Machine-learning estimates, not calculations

When hexagonal Ti2GaC(0001) on trigonal SrMg2Sb2(0001) is calculated with surrogate r2SCAN+rVV10 (remark: this method failed a lab check: work of separation), the work of interfacial separation is 2.26 J/m2.

When P42/mnm MgF2(100) on Fm-3m NaI(100) is calculated with surrogate r2SCAN+rVV10, the work of interfacial separation is 0.46 J/m2.

We ran surrogate r2SCAN+rVV10 on TiSi2(001) [Fddd] on cubic ThN(111) and found that its work of interfacial separation is 3.03 J/m2.

We ran surrogate r2SCAN+rVV10 on cubic YZn(100) on orthorhombic Ru4Si3(001) and found that its work of interfacial separation is 3.37 J/m2.

We ran surrogate r2SCAN+rVV10 on hexagonal WC(10-10) on cubic BaNbO3(110) and found that its work of interfacial separation is 2.63 J/m2.

When the rock salt-type ZrC(001)/Au(001) interface is calculated with surrogate r2SCAN+rVV10 (remark: this method has passed no lab check, and failed one on pairs that react), the work of separation (WoS) is 2.11 J/m2.

When trigonal NiTe2(0001) on hexagonal Co(0001) is calculated with surrogate r2SCAN+rVV10, the work of interfacial separation is 2.01 J/m2.

When Pm-3m Pd3Sn(100) on P-62m SrAs(10-10) is calculated with surrogate r2SCAN+rVV10 (remark: this method failed a lab check: work of separation), the work of interfacial separation is 2.31 J/m2.